# Estimates from a network trained on simulations for real and hypothetical materials (not first-principles results)

According to ML-r2SCAN, Sr3Ga2P4 in C2/c (at 300 K) has an isotopically pure lattice thermal conductivity of 2.37 W/(m K).
According to ML-r2SCAN, RbNaTiO3 in C2/c (at 300 K) has an isotopically pure lattice thermal conductivity of 4.1 W/(m K).
At the ML-r2SCAN level, CaCu2Sn2Te2Se2 in P-1 (at 300 K) shows an isotopically pure lattice thermal conductivity of 0.58 W/(m K).
According to ML-r2SCAN, CaZrNi2Sb2 in I-42d (temperature: 300) has a mean lattice thermal conductivity with one isotope of each element at 300 K by the Boltzmann equation in r2SCAN of 5.5 W/(m K).
At the ML-r2SCAN level, Sc3Ga5O12 in Ia-3d (at 300 K) shows an isotopically pure lattice thermal conductivity of 3.3 W/(m K).
According to ML-r2SCAN, Cs2GaCoSn4 in Cc (temperature: 300) has a mean lattice thermal conductivity with one isotope of each element at 300 K by the Boltzmann equation in r2SCAN of 0.59 W/(m K).
At the ML-r2SCAN level, CsMgSnP2H5O9 in C2/c (at 300 K) shows an isotopically pure lattice thermal conductivity of 0.98 W/(m K).
According to ML-r2SCAN, Hf5Sc4In4O22 in R3 (at 300 K) has an isotopically pure lattice thermal conductivity of 4.4 W/(m K).
According to ML-r2SCAN, Hg2Si2SbP3 in P1 (at 300 K) has an isotopically pure lattice thermal conductivity of 1.64 W/(m K).
At the ML-r2SCAN level, CaCuP2O7 in P-1 (at 300 K) shows an isotopically pure lattice thermal conductivity of 2.41 W/(m K).
At the ML-r2SCAN level, CdGaON in Pca21 shows a mean lattice thermal conductivity with one isotope of each element at 300 K by the Boltzmann equation in r2SCAN of 15.5 W/(m K).
According to ML-r2SCAN, ordered Hf0.5Ti0.5O2 in P2/c (at 300 K) has an isotopically pure lattice thermal conductivity of 5.4 W/(m K).